# Machine-learning estimates for real and hypothetical materials (not calculations)

We ran ML-DD-RSH-CAM on the Sn_Hg defect in HgSe (P3221) (remark: further charges may be stable) and found that its (0/+1) defect level above the top of the valence band is 1.04 eV. We ran ML-r2SCAN+rVV10 on cubic CdSe(100) with a hexagonal PbI2(0001) [4H polytype] overlayer (remark: this method failed a lab check) and found that its separation work is 0.24 J m⁻². We ran ML-BEEF-vdW, on RPBE's structures on the (100) face of Ti4GaGe7 (I-4m2) and found that its ΔE_ads of O* (DFT, BEEF-vdW) is -1.43 eV. When Yb3ScAl16Au4 (Cmmm) is calculated with ML-DFT-r2SCAN, the incompressibility is 92 GPa. When the neutral V_Cu defect in La2Cu2Zn15 (R-3m) (at the Cu-rich extreme) is calculated with ML-DFT-r2SCAN, the defect formation enthalpy ΔH_f is 0.66 eV. We ran ML-r2SCAN+rVV10 on bilayer NaTi2O4(OH) (remark: this method failed a lab check) and found that its interfacial work of separation is 0.502 J m⁻². We ran ML-DFT-r2SCAN on the (010) face of Nd2Mo3Ga4 (P21/c) and found that its work function Φ is 3.63 eV. We ran ML-r2SCAN, quasi-harmonic to first order on MnZn2Ge (P4/mmm) and found that its r²SCAN orientation-averaged coefficient of linear thermal expansion at 300 K is 21.9 ppm/°C. When 72.2Ta2O5·26.1GeO2·1.7Bi2O3 glass is calculated with ML-r2SCAN+rVV10 (remark: a learned potential made the glass), the formation energy relative to the pure elements is -2.83 eV per atom. When the Td-MoTe2–ML InSe interface is calculated with ML-r2SCAN+rVV10 with HSE06 band edges (remark: this method failed a lab check), the Schottky barrier Φ_n is 0.73 eV. We ran ML-DFT-r2SCAN on Ba3Sr9MgSi2Ag2 (P4/mbm) and found that its modulus of elasticity in shear is 12.0 GPa. When InIr3Te2S3 (P212121) is calculated with ML-r2SCAN+rVV10, the m_e* is 0.96 mₑ. When the (112) surface of Pd5InSi (P4/mmm) is calculated with ML-DFT-r2SCAN, the work function Φ is 4.74 eV. We ran ML-DFT-HSE06 on CsMg4SbTe3 (P-3m1) and found that its estimated electronic band gap is 1.93 eV. We ran ML-DFT-r2SCAN on BiZrNb10Te16 (Pm) and found that its estimated electronic band gap is 0.00 eV. We ran ML-RPBE on the (001) surface of U3As5Se (Pmmn) and found that its OH adsorption energy (RPBE) is -0.39 eV.